ML-r2SCAN+U predicts that barium cesium iridium oxide (BaCsIrO3) (P21/m) has a calculated density of 6.63 g cm⁻³.
ML-r2SCAN meta-GGA predicts that copper manganese antimonide (CuMnSb2) (C2/m) has a calculated density of 7.36 g cm⁻³.